Values estimated by a neural network for known or invented materials (not first-principles results).

trigonal Mg2CaSb2 (P-3m1), (10-13) face | ML-r²SCAN+rVV10 | specific surface energy: 0.69 J/m²
amorphous Si70Al24Ti6 oxide | ML-r2SCAN (remark: a learned potential made the glass) | per-atom formation energy: -2.96 eV per atom
Ce3PaSbSe2O7 (P4mm) | ML-r2SCAN | estimated band gap: 0.00 eV
orthorhombic MgB (Fmmm), (001) face | ML-r2SCAN | E_vac − E_F: 3.78 eV
Mg2FeReGe2 (Imm2) | ML-r²SCAN+rVV10 | bulk modulus: 111 GPa
orthorhombic BaPd(010)/bcc molybdenum(110) junction | ML-r²SCAN+rVV10 (remark: this method failed a lab check) | work of separation (WoS): 1.75 J/m²
a-AlHfBaON (22.7 at.% Al, 9.7 at.% Hf, 9.7 at.% Ba, 48.2 at.% O and 9.9 at.% N) | ML-r²SCAN+rVV10 (remark: a learned potential made the glass) | E-modulus: 98 GPa
rhombohedral InBe3PS3 (R3m) | ML-r²SCAN+rVV10 | enthalpy of formation: -0.89 eV per atom
Lu5O5(O2)3 (Cm) | ML-r2SCAN | estimated band gap: 1.44 eV
amorphous Mg69N31 at 2.659 g/cm³ | ML-r²SCAN+rVV10 (remark: a learned potential made the glass) | E-modulus: 112 GPa
a-Al–Sb–Te–Se (20 at.% Al, 20 at.% Sb, 22 at.% Te and 38 at.% Se) | ML-r2SCAN (remark: a learned potential made the glass) | ε_s: 19.7
Ra6Ti3Te2O18 (Immm), (011) surface | ML-r2SCAN | valence band maximum below the vacuum level: 4.74 eV
orthorhombic ThCeO4 (Pmmn), antisite Th on the Ce sublattice, in the growth that favours it most | ML-r²SCAN with HSE06 band edges (remark: further charges may be stable) | formation energy with the Fermi level at midgap: -0.02 eV
tetragonal BeMg3O4 (I-42m) | ML-HSE06+D3 | enthalpy of formation: -2.78 eV per atom
CsBeAlAs2 (I-4m2), (110) surface | ML-r²SCAN+rVV10 | specific surface energy: 0.53 J/m²
orthorhombic calcium hydride (011)/tetragonal BaHfN2(001) | ML-r²SCAN+rVV10 with HSE06 band edges | valence band step from BaHfN2 to CaH2: -1.65 eV
largely disordered Zr3Ni/a-Al2O3 | ML-r2SCAN (remark: a learned potential made the glass; this method failed a lab check) | effective work function (EWF): 3.60 eV
rhombohedral CaGeAl2O6 (R-3c) | ML-HSE06 | estimated band gap: 6.12 eV
Ru2P on Si(110) | ML-r2SCAN | interface energy per unit area: -0.07 J/m²
trigonal Ti9Sc12P9N10 (P3m1), (11-20) face | ML-r2SCAN | E_vac − E_F: 3.47 eV
trigonal Ru2CaBa3O9 (P-3m1), neutral Ba vacancy, Ba-rich | ML-r2SCAN | energy of formation: 8.47 eV
NaTaO3 (Pnma), (010) surface, from the bulk band edges | ML-HSE06 | valence band maximum below the vacuum level: 6.33 eV
SrRu2O6 (P-31m), O vacancy | ML-HSE06 (remark: further charges may be stable) | (+/0) defect level above the top of the valence band: 1.46 eV
monoclinic Sc31CuSe32S16 (C2/m), (31-2) face | ML-r2SCAN | specific surface energy: 0.49 J/m²